Machine-learning estimates, not calculations

hafnon, HfSiO4, Ti_Hf-Zr_Si pair | ML-HSE06 | reaction energy gain for Ti_Hf(-2) + Zr_Si(-1) → Ti_Hf–Zr_Si(-3): 0.1 eV
monoclinic ZrO2 [P21/c], nearest-neighbor pair of tin at a zirconium site and niobium on the zirconium site | surrogate HSE06 | binding energy with pair and constituents neutral: 0.04 eV
β-Ga2O3, complex of N in place of one O atom and an extra, interstitial Fe atom | surrogate HSE06 | binding energy (positive if they attract) (between neutral defects): 1.98 eV
wurtzite BeO, nearest-neighbor pair of a Co interstitial and the Be vacancy | estimated HSE06 | binding energy (positive if they attract) (between neutral defects): 11.33 eV
zinc-blende GaAs, Al_Ga-Si_As complex | surrogate HSE06 | binding energy (positive if they attract) (between neutral defects): -0.09 eV
wurtzite GaN [P63mc], Mo on Ga's site next to Ta on Ga's site | ML-predicted HSE06 | energy lowering upon pairing, Mo_Ga(0) + Ta_Ga(0) → Mo_Ga–Ta_Ga(0): 0.67 eV
alpha-quartz SiO2 [P3221], Mg atom occupying a Si site next to a Si vacancy | estimated HSE06 | equilibrium binding energy at mid-gap: 2.12 eV
zinc-blende ZnSe [F-43m], Ca substituting for Zn directly beside Ta occupying one Zn site | ML-HSE06 | fixed-charge binding energy (q = 0): 0.1 eV
hexagonal La2O3, N_O-Na_La complex | surrogate HSE06 | pair binding energy (N_O(-1) + Na_La(-2) → N_O–Na_La(-3)): -0.44 eV
C [Fd-3m], nearest-neighbor pair of an O atom at an interstitial site and a Ga_C substitution | ML-predicted HSE06 | complex binding energy for total charge +1: 2.71 eV
monoclinic HfO2 [P21/c], single Lu atom replacing Hf directly beside the Cr interstitial | ML-estimated HSE06 | binding energy with the Fermi level at mid-gap: 0.63 eV
4H-SiC, complex of sodium incorporated on the carbon sublattice and vanadium incorporated on the silicon sublattice | ML-estimated hybrid DFT (HSE06) | binding energy of the complex (Na_C^• + vanadium_Si^• -> (Na_C-vanadium_Si)^••, energy released on pairing): 1.48 eV
β-Si3N4 [P63/m], Lu atom occupying a Si site next to a Si atom occupying a N site | ML-HSE06 | binding energy (attraction positive) for Lu_Si(0) + Si_N(+1) → Lu_Si–Si_N(+1): 2.04 eV
theta-Al2O3 [C2/m], Ba_Al-N_i complex | ML-estimated HSE06 | fixed-charge binding energy for Ba_Al(+1) + N_i(+1) → Ba_Al–N_i(+2): 0.66 eV
bixbyite Sc2O3, N on O's site next to Re on Sc's site | ML-predicted HSE06 | stabilization energy of the pair in N_O(+2) + Re_Sc(+2) → N_O–Re_Sc(+4): -0.56 eV
diamond-cubic Ge, single Ga atom replacing Ge immediately neighbouring Te substituting for Ge | estimated HSE06 | binding energy (positive if they attract) (Ga_Ge(-1) + Te_Ge(+2) → Ga_Ge–Te_Ge(+1)): 0.83 eV
InGaZnO4 [P2/m], complex of substitutional P on the Ga sublattice and Sc replacing a Zn atom, an ordered alloy | ML-HSE06 | binding energy (positive if they attract) (between neutral defects): 0.25 eV
SiGe, ordered as zinc blende (the real alloy is random), As_Ge-Li_Ge pair | estimated HSE06 | association energy for As_Ge(+1) + Li_Ge(-1) → As_Ge–Li_Ge(0): 0.63 eV
diamond cubic Si [Fd-3m], complex of S at a site normally held by Si and interstitial Cr at nearest-neighbour separation | ML-HSE06 | fixed-charge binding energy for S_Si(0) + Cr_i(0) → S_Si–Cr_i(0): 1.4 eV
zinc-blende InP, substitutional tin on the indium sublattice beside lithium at an indium site | ML-predicted HSE06 | binding energy at E_F = mid-gap: 0.6 eV
cubic yttria [Ia$\bar{3}$], complex of a Fe-for-Y substitution and a vanadium interstitial | surrogate HSE06 | binding energy (positive if they attract) (Fe_Y(-1) + vanadium_i(-1) → Fe_Y–vanadium_i(-2)): 1.32 eV
bixbyite In2O3, Ge on In's site next to interstitial C | ML-estimated HSE06 | E_B (neutral): 0.96 eV
rutile TiO2 [P42/mnm], Mo_Ti-Si_Ti pair | estimated HSE06 | pair binding energy at total charge +3: 0.03 eV
wurtzite AlN, Be on Al's site next to Sc on Al's site | surrogate HSE06 | binding energy (positive if they attract) (Fermi level at the valence band's top): 0.12 eV
bulk hexagonal BN, Li substituting for B paired with Mo in place of one B atom | ML-estimated HSE06 | binding energy for E_F pinned at the conduction band's bottom: 0.16 eV
2H-MoS2 [P63/mmc], N in place of one S atom paired with a Zr atom occupying a Mo site | surrogate HSE06 | fixed-charge binding energy (q = -2): 0.19 eV
CuAu-I ordered InGaAs2 [P-4m2], Be on Ga's site next to interstitial F, an ordered alloy | ML-predicted HSE06 | binding energy evaluated at mid-gap: 0.33 eV
HfZrO4 [Pc], B on the Zr sublattice with the Fe_Zr substitutional defect as its nearest neighbour, an ordered alloy | ML-estimated HSE06 | binding energy with pair and constituents neutral: 0.57 eV
quartz-type GeO2, S on O's site next to W on Ge's site | estimated HSE06 | complex binding energy, S_O(0) + W_Ge(0) → S_O–W_Ge(0): 0.47 eV
zinc-blende GaP [F-43m], Zn at a site normally held by Ga adjacent to the Cr interstitial | surrogate HSE06 | binding energy (positive if they attract) (Zn_Ga(-1) + Cr_i(0) → Zn_Ga–Cr_i(-1)): 0.18 eV
2H-WS2 [P63/mmc], Be on W's site next to interstitial H | surrogate HSE06 | binding energy when E_F lies at the conduction band's bottom: 1.2 eV
wurtzite ZnO, nearest-neighbor pair of Te in place of one O atom and I on the O site | estimated HSE06 | binding energy (positive if they attract) (Fermi level at the valence band's top): -0.28 eV